Estimates for ideal, clean interfaces

| crystal | functional | work per unit area to separate the interface into two free surfaces [J m-2] |
|---|---|---|
| Pmn21 Cu2HgSiS4(010) on R-3c InBO3(10-14) | ML-predicted r²SCAN+rVV10 | 0.4 |